Q: What does ML-r2SCAN give for CaCuV2O7 (calcium copper vanadium oxide) (No. 13)?
A: The Fröhlich polaron coupling constant for holes is 6.5.

Q: What does ML-r2SCAN give for Cu2ZnGeSe2Te2 (Pmn21)?
A: The Fröhlich polaron coupling constant for holes is 0.197.

Q: What does ML-r2SCAN give for Mg2V2O7 (R-3)?
A: The Fröhlich polaron coupling constant for holes is 4.9.

Task: estimate the ML-r2SCAN result for CuAl2SnO6 (R3).
Answer: Fröhlich polaron coupling constant for holes 4.9

Task: estimate the ML-r2SCAN+rVV10 and r2SCAN result for SrRbGe2Se5 (No. 2).
Answer: Fröhlich polaron coupling constant for holes 3.13

Q: What does ML-r2SCAN give for MgSrAs2O7 (No. 2)?
A: The Fröhlich polaron coupling constant for holes is 9.8.

Task: estimate the ML-r2SCAN+rVV10 and r2SCAN result for AgLaGeSe3 (No. 11).
Answer: Fröhlich polaron coupling constant for holes 1.36

Task: estimate the ML-r2SCAN+rVV10 and r2SCAN result for Na2WSe4 (sodium tungsten selenide) (No. 121).
Answer: Fröhlich polaron coupling constant for holes 1.55

Task: estimate the ML-r2SCAN result for Na6MgBr8 (sodium magnesium bromide) (No. 225).
Answer: Fröhlich polaron coupling constant for holes 7.7

Q: What does ML-r2SCAN give for TeOCl2 (No. 4)?
A: The Fröhlich polaron coupling constant for holes is 5.9.

Q: What does ML-r2SCAN+rVV10 and r2SCAN give for ScB2C2H11 (No. 14)?
A: The Fröhlich polaron coupling constant for holes is 3.3.

Task: estimate the ML-r2SCAN result for CdSb2S4 (No. 224).
Answer: Fröhlich polaron coupling constant for holes 1.99

Task: estimate the ML-r2SCAN result for HgV2U2Li4O14 (No. 19).
Answer: Fröhlich polaron coupling constant for holes 6.7

Task: estimate the ML-r2SCAN result for BiInB2O6 (No. 148).
Answer: Fröhlich polaron coupling constant for holes 4.5

Q: What does ML-r2SCAN give for ZnIn2Se2S2 (F-43m)?
A: The Fröhlich polaron coupling constant for holes is 1.24.

Task: estimate the ML-r2SCAN result for Cs3AsO8 (No. 121).
Answer: Fröhlich polaron coupling constant for holes 21.6

Task: estimate the ML-r2SCAN result for Ac3BO6 (No. 36).
Answer: Fröhlich polaron coupling constant for holes 5.6

Q: What does ML-r2SCAN+rVV10 and r2SCAN give for BaAuScTe3 (Pnma)?
A: The Fröhlich polaron coupling constant for holes is 0.87.

Q: What does ML-r2SCAN give for SmCsP4O12 (No. 14)?
A: The Fröhlich polaron coupling constant for holes is 15.4.

Task: estimate the ML-r2SCAN result for SrV2O6 (strontium vanadium oxide) (No. 62).
Answer: Fröhlich polaron coupling constant for holes 6.5

Q: What does ML-r2SCAN+rVV10 and r2SCAN give for Rb3Ba3AlP4 (P63mc)?
A: The Fröhlich polaron coupling constant for holes is 1.96.

Q: What does ML-r2SCAN+rVV10 and r2SCAN give for PbS2 (I-42d)?
A: The Fröhlich polaron coupling constant for holes is 1.67.

Task: estimate the ML-r2SCAN+rVV10 and r2SCAN result for Cd2SrBaSb2O (No. 107).
Answer: Fröhlich polaron coupling constant for holes 0.91